In place of calculations or measurements, all entries below give a machine-learned model's estimate of what the named method would yield. Some random noise has been added.

Within estimated HSE06, the binding energy (positive if they attract) (between neutral defects) for a complex of vanadium incorporated on the Si sublattice and Br incorporated on the Ge sublattice in zinc-blende Si0.5Ge0.5 (F-43m, ordered alloy phase) comes to 1.95 eV.
The estimated HSE06 result for the binding energy (positive if they attract) (between neutral defects) of the gold-cobalt pair (Au_Ge–Coᵢ) in zinc-blende GeSi (F-43m, #216, ordered alloy) is about 1.1 eV.
In the estimated HSE06 description of Cu_Si–Mo_i in diamond cubic Si, the binding energy of the complex (neutral pair from neutral constituents, energy released on pairing) is 2.5 eV.
In estimated HSE06, the binding energy (> 0 is attractive) for neutral defects associated with the S-Be pair (Sᵢ–Be_Ge) in zincblende SiGe (ordered mixed crystal) is 1.3 eV.
When the manganese interstitial added to the dopant-decorated vacancy In3V in diamond cubic Si (Fd-3m) is treated with estimated HSE06, the interstitial trapping energy (energy before capture minus energy after, neutral charge states throughout) is 1.69 eV.
The estimated HSE06 prediction for the neutral-interstitial binding energy of the complex formed when an extra manganese atom between lattice sites joins a vacancy with four Se on neighbouring lattice sites in diamond cubic elemental silicon is 0.0 eV.
Estimated HSE06 association energy for neutral pair from neutral constituents (> 0 is attractive) for a pair made of an interstitial hafnium atom and vanadium at the germanium position in zincblende SiGe (F-43m, #216, ordered alloy): 2.2 eV.
What does estimated HSE06 give for the sequential binding energy (energy with which the preformed neutral cluster holds one further neutral interstitial) of a single palladium interstitial trapped by a complex of one vacancy and one Si on adjoining lattice sites in Ge? 3.9 eV.
Estimated interstitial detachment energy (cost of moving the added interstitial far from the cluster, all species neutral) for a single N2V defect in diamond cubic Si with a single hafnium interstitial attached (estimated HSE06): 3.74 eV.
Checked the estimated HSE06 binding energy (positive if they attract) (between neutral defects) for the complex formed by a substitutional aluminum impurity at the germanium site and a substitutional aluminum impurity at the germanium site in zinc-blende SiGe (atomically ordered alloy) and got about 0.4 eV.
The estimated HSE06 E_bind for neutral pair from neutral constituents (energy released on pairing) for the Ti–Al complex (Ti_{Ge}–Alᵢ) in diamond-cubic Ge (Fd-3m) is about 1.5 eV.
Going by estimated HSE06, the interstitial binding energy (relative to the existing neutral cluster and a distant neutral interstitial, positive if bound) for silicon-I containing an interstitial hydrogen atom attached to a complex of one vacancy and one P on adjoining lattice sites should be 2.8 eV.
Question: For the complex formed when niobium at an interstitial site joins the dopant-decorated vacancy P3V in diamond-cubic Ge (Fd-3m), what is the trap binding energy (last interstitial only, all species neutral, positive if trapped) in estimated HSE06? Answer: 3.1 eV.
The entry for the Zr_i defect trapped by the dopant-decorated vacancy C2V in silicon-I (remark: all defects neutral) records the estimated HSE06 stepwise interstitial binding energy as 5.0 eV.
Property: trapping energy (energy released when the neutral cluster binds one more neutral interstitial); system: interstitial zinc held at the dopant-decorated vacancy B2V in α-Ge; estimated HSE06 value: 4.66 eV.
The pairing energy (neutral pair from neutral constituents, energy cost of separating the pair) for the Sn–Li complex (Sn_Ge–Li_i) in zinc-blende SiGe (atomically ordered alloy), according to estimated HSE06, is 0.30 eV.
